Task: estimate the ML-r2SCAN+rVV10 with HSE06 band edges result for the monolayer Sb2Te3/Zr(0001) interface (remark: this method failed a lab check).
Answer: Schottky barrier Φ_n -0.14 eV

Q: What does ML-r2SCAN+rVV10 with HSE06 band edges give for the monolayer α-In2Se3 (tetrahedral In down)/Sc(0001) interface (remark: this method failed a lab check)?
A: The Schottky barrier Φ_n is 0.42 eV.

Task: estimate the ML-r2SCAN+rVV10 with HSE06 band edges result for the monolayer SnS/Ta2Se interface (remark: this method failed a lab check).
Answer: Schottky barrier Φ_n 0.86 eV

Q: What does ML-r2SCAN+rVV10 with HSE06 band edges give for the monolayer GeS/Rh(100) interface (remark: this method failed a lab check)?
A: The Schottky barrier Φ_n is 0.76 eV.

Q: What does ML-r2SCAN+rVV10 with HSE06 band edges give for monolayer SnSe on Nb2CS2 (remark: this method failed a lab check)?
A: The Schottky barrier Φ_n is 1.57 eV.

Q: What does ML-r2SCAN+rVV10 with HSE06 band edges give for the monolayer HfS2/Td-WTe2 interface (remark: this method failed a lab check)?
A: The Schottky barrier Φ_n is 0.24 eV.

Task: estimate the ML-r2SCAN+rVV10 with HSE06 band edges result for the monolayer MoSSe (Se side down)/Ru(0001) interface (remark: this method failed a lab check).
Answer: Schottky barrier Φ_n 0.93 eV

Task: estimate the ML-r2SCAN+rVV10 with HSE06 band edges result for monolayer MoSSe (S side down) on HfTe2 (remark: this method failed a lab check).
Answer: Schottky barrier Φ_n 0.50 eV